Estimates for ideal, clean interfaces

Within ML-estimated r2SCAN+rVV10, the interface between Pt(001) and Zr-terminated CaZrO₃(010) (remark: this method failed a lab check: a work of adhesion's change between two substrates) is found to have an ideal work of separation (W_sep) of 1.9 J/m2.
Within ML-estimated r2SCAN+rVV10, a Fm3̄m ZrB₁₂(110)/Im3̄m Cr(100) junction is found to have a separation work of 5.6 J/m2.
a Fm3̄m ThSe(100)/Cmcm ZrSi(010) junction was studied in ML-estimated r2SCAN+rVV10, where its separation work equals 1.6 J/m2.
Within ML-estimated r2SCAN+rVV10, a Fm3̄m K₂Te(111)/P3̄c1 Mg₄Nb₂O₉(0001) junction is found to have a separation work of 0.8 J/m2.